Neither calculated nor measured, every value below is a machine-learned model's estimate of what the named method would find. Some random noise has been added.

Evaluating the segregation energy for a single Mo interstitial at the interface of Cd (hcp) on Ge(001) (remark: an idealized interface) with ML-r2SCAN gives -1.6 eV.
The table lists the ML-HSE06 neutral binding energy (referenced to the two isolated neutral defects, positive if pairing is favoured) for a complex of the Mn-on-Si substitution and a single Cr atom replacing Si at nearest-neighbour separation in Si as 1.6 eV.
ML-r2SCAN+rVV10 relaxed separation work for the Mo(110)/TiN(110) (rock salt structure) stack with 7.3 atoms of Al per square nanometre between the layers (remark: this method has passed no lab check, and failed one on pairs that react): 3.2 J/m2.
Result for a defect pair in GaSb (F-43m) with an interstitial Zn atom next to the H_i defect, ML-HSE06 level, neutral-state binding energy: 0.8 eV.
The segregation energy (dopant energy at the best interface site minus that inside the semiconductor) obtained with ML-r2SCAN for one Sc atom in an interstitial position placed at the Yb3Si5-on-Ge(001) interface (remark: an idealized interface) is about -1.3 eV.
If you need the dopant segregation energy (best interface site relative to the semiconductor interior, negative if the interface is preferred) for HfNi2Si2 on Si(111) with interstitial Cr at the interface (remark: an idealized interface), ML-r2SCAN gives -2.0 eV.
Here the interfacial work of separation for an overlayer of Pb(001) on RuSi(110) (caesium chloride structure) with 2.8 atoms of H per square nanometre at the buried interface (remark: not checked against measurements) is given by ML-r2SCAN as 0.9 J/m².
With the ML-HSE06 functional, the binding energy (separated minus paired, all defects neutral) for a defect pair in GaAs (F-43m) with an extra Cu atom between lattice sites next to a single Ta atom replacing Ga works out to 0.38 eV.
The entry for the Mo(110)/SrO-ended cubic perovskite-type SrTiO3(001) interface with 4.9e14 O atoms per square centimetre (remark: this method failed a lab check: a work of adhesion's change between two substrates) records the ML-r2SCAN+rVV10 relaxed work of separation (impurity left on the energetically preferred surface) as 0.74 J/m².
Here the interfacial work of separation for the Nb(110)/anti-CdI2-type Ta2C(01-11) stack with an amount of N equivalent to 1/4 ML between the layers (remark: this method has passed no lab check, and failed one on pairs that react) is given by ML-r2SCAN+rVV10 as 3.78 J/m².
Modelling a defect pair in InGaAs2 with Ru occupying one Ga site next to one C atom in place of a host As atom with ML-HSE06, one finds that the binding energy (neutral pair relative to its separate neutral parts, positive if bound) is about 0.0 eV.
Going by ML-r2SCAN+rVV10, the relaxed interfacial work of separation for Cd(0001) deposited over 1.3e15 atoms/cm² of C on baddeleyite-type ZrO2(111) (remark: this method failed a lab check: a work of adhesion's change between two substrates) should be 0.7 J/m².
For the neutral complex binding energy for interstitial Pd immediately neighbouring substitutional Sc on the Zn site in wurtzite ZnO, the ML-HSE06 value is 0.6 eV.
